compound & symmetry & system & theory & remark & result \\
\hline
C8H11N5O3 & P-1 & H on N's site, in the growth that favours it most & ML-r²SCAN with HSE06 band edges & further charges may be stable & E$_{form}$ (E$_F$ at midgap) 0.47 eV \\
quicklime & No. 225 & $\mathrm{Zn_{i}}$ & an ML model of the study of a defect (r²SCAN, against HSE06's band edges, with one trapped carrier's self-interaction removed) & further charges may be stable & defect formation energy E$_f$ (E$_F$ at midgap, most favorable chemical potentials) 4.12 eV \\
Ga$_3$BN$_4$ & No. 215 & $\mathrm{B_{Ga}}$, under the most favorable growth conditions for the defect & ML-r²SCAN+rVV10 with HSE06 band edges & further charges may be stable & E$_{form}$ (E$_F$ at midgap) 0.91 eV \\
Li$_3$NaSiO$_4$ & No. 88 & $\mathrm{H_{i}}$, under the most favorable growth conditions for the defect & ML-r²SCAN with HSE06 band edges & further charges may be stable & E$_{form}$ (E$_F$ at midgap) 1.53 eV \\